1. Bi4GeS8 (R3m): ML-HSEsol static εr 30.8
2. Sr8Zr3Ti4P2O27 (Pnma): ML-r²SCAN static εr 40.9
3. Sr2Ca3CdTeO9 (P21): ML-HSE static εr 14.5
4. Mg2ZnW3O12 (Pbca): ML-r²SCAN static εr 11.3
5. In2SiSe (I-42d): ML-r²SCAN static εr 15.5
6. Mn2Ni3O8 (C2/m): ML-r²SCAN+U static εr 12.2
7. BiMgCl5 (C2/c): ML-r²SCAN static εr 11.4
8. Tl2UV2S6 (C2/m): ML-r²SCANh static εr 22.5
9. Ba2HfS5 (P2): ML-r²SCAN static εr 15.2
10. K3ErSc2O6 (R-3): ML-r²SCAN static εr 14.9
11. C18H24CuN6O10 (P-1): ML-r²SCANh static εr 4.28
12. Ba8ZrSn3O16 (P-42m): ML-r²SCAN and r²SCAN+rVV10 static εr 20.3
13. Ba2YBiO6 (R-3): ML-r²SCAN static εr 23.8
14. NaScSnO4 (P21/c): ML-r²SCAN static εr 13.0
15. TlEuW2O8 (C2/c): ML-r²SCANh static εr 18.4
16. GeV2O7 (P-421m): ML-r²SCAN static εr 11.9